{"compound": "Ag2La5Rh2", "space_group": "Cmce, #64", "method": "ML-r2SCAN", "total DOS at the Fermi energy calculated with SOC [per eV per atom]": 0.86}
{"compound": "Ca4Ga2S5Se2", "space_group": "P4/mbm, #127", "method": "ML-r2SCAN+rVV10 shifted to the HSE06 gap", "refractive index at 589 nm (E ⊥ c)": 2.46}
{"compound": "Fr3IO5", "space_group": "Cmcm, #63", "method": "ML-r2SCANh", "average volume per atom [Å3/atom]": 22.9}
{"compound": "CaAu5Sn2", "space_group": "Immm", "method": "ML-r2SCAN", "abs. cross section per particle volume (small sphere in water, 700–1350 nm) [μm²/μm³]": 4.37}
{"compound": "Cu15Mo8O32Tl", "space_group": "C2, #5", "method": "ML-HSE06", "estimated E_g^dir [eV]": 2.38}
{"compound": "Ca2NiSi3", "space_group": "Fddd", "method": "ML-r2SCAN", "real part ε_1 of the complex permittivity for 633 nm light": 4.5}
{"compound": "hexagonal Mg (0001) on a rock-salt LiH (100) substrate", "method": "ML-r2SCAN+rVV10", "shortest distance across the interface [Å]": 2.04}
{"compound": "Sr5LaSi6Ge5", "space_group": "Immm", "method": "ML-r2SCAN", "unscreened Drude plasma energy [eV]": 2.90}
{"compound": "hexagonal BaAg5 (11-21) on a rhombohedral InBO3 (10-11) substrate", "method": "ML-r2SCAN+rVV10", "interface dipole (ID) [eV]": -1.22}
{"compound": "Ca4Bi6Se13", "space_group": "P21/m", "method": "ML-r2SCAN+rVV10", "spin-orbit-corrected cohesive energy E_coh [eV per atom]": 3.36}
{"compound": "TiTaMnPd", "space_group": "P4mm", "method": "ML-r2SCAN", "elastic stiffness constant C13 [GPa]": 143}
{"compound": "K3S4V", "space_group": "Pnma, #62", "method": "ML-r2SCAN with spin–orbit coupling", "conduction-band spin-splitting coefficient α [eV Å]": 0.0000}